Estimated by a model fitted to DFT

When the orthorhombic SrN6(001)/trigonal Te(10-10) interface is calculated with estimated r²SCAN+rVV10, the ideal work of separation (W_sep) is 0.22 J/m^2.
We ran estimated r²SCAN+rVV10 on the tetragonal Pt2Si(100)/cubic ZrIr3(100) interface and found that its ideal work of separation (W_sep) is 4.1 J/m^2.
When the hexagonal YCu5(10-10)/orthorhombic GeSe(100) interface is calculated with estimated r²SCAN+rVV10 (remark: this method failed a lab check: work of separation), the ideal work of separation (W_sep) is 1.7 J/m^2.
When the tetragonal MnIr(110)/trigonal CaMg2As2(0001) interface is calculated with estimated r²SCAN+rVV10 (remark: this method failed a lab check: work of separation), the ideal work of separation (W_sep) is 1.96 J/m^2.